Q: What does ML-r2SCAN with HSE06's shift give for amorphous Ti60Fe33Ta7 oxide (remark: a learned potential made the glass; this method failed a lab check)?
A: The optical constant n at 633 nm is 2.320.

Task: estimate the ML-r2SCAN shifted to the HSE06 gap + SOC result for trigonal GeYInCl6 (space group P-31c).
Answer: theoretical maximum power conversion efficiency of a 0.5 μm thick solar cell from direct absorption 0.1 %